Compound & Symmetry & Functional & Hole mass [m0] \\
\hline
SnPS2Cl & P2_1/m & ML-r2SCAN+rVV10 & 0.8 \\